Rough figures, taken from calculations and perturbed at random

Compound & Symmetry & System & Functional & Remark & Result \\
\hline
baddeleyite-type HfO2 & - & N-for-O substitution next to a C-for-O substitution (N_O–C_O) & approximate HSE & C_O–N_O(+7) may not be converged; the host may rearrange around C_O–N_O(+5); a level of C_O–N_O may be missing & (7+/5+) transition level above the valence band -0.31 eV \\
theta-Al2O3 & - & vacant Al site next to a N-for-O substitution (Va_Al–N_O) & approximate HSE & N_O–v_Al(+4) may not be converged; N_O–v_Al can rearrange into a lower defect & (4+/3+) transition level above the valence band 0.43 eV \\
beta-Ga2O3 & C2/m & Cl on O's site next to N on O's site & approximate HSE & - & (+/0) donor level above the valence band 1.89 eV \\
monoclinic ZrO2 & - & Si-for-Zr substitution next to a Ga-for-Zr substitution (Si_Zr–Ga_Zr) & approximate HSE & some electrons of Ga_Zr–Si_Zr(-3) may be the host's own; the host may rearrange around Ga_Zr–Si_Zr(-3) & (-/3-) transition level above the valence band 5.36 eV \\
diamond cubic Si & Fd-3m & Sn on Si's site next to a vacancy of Si & approximate HSE & - & (+/0) donor level above the valence band 0.32 eV \\
hexagonal La2O3 & P-3m1 & native O interstitial next to a Zr-for-La substitution (O_i–Zr_La) & approximate HSE & the host may rearrange around Zr_La–O_i(-3) & (-/3-) transition level above the valence band 4.81 eV \\
4H-SiC & - & O interstitial next to a Si-on-C antisite defect (O_i–Si_C) & approximate HSE & - & (2+/0) transition level above the valence band 1.03 eV \\
hexagonal GaN & - & F-for-N substitution next to an Al-for-Ga substitution (F_N–Al_Ga) & approximate HSE & - & (2+/0) transition level above the valence band 2.46 eV \\